crystal & symmetry & system & theory & result \\
\hline
BaSc2Bi2O & P4/mmm & (001) surface & an ML model of the study of adsorption in HSE06+D4 (starting from r2SCAN's structures) & energy of adsorption of oxygen from D4-corrected HSE06 0.1 eV \\
Mg3Rh20Si6 & Fm-3m & (111) surface & an ML model of the study of adsorption in HSE06 (starting from r2SCAN's structures) & HSE06 ΔE$_{ads}$(H) -0.8 eV \\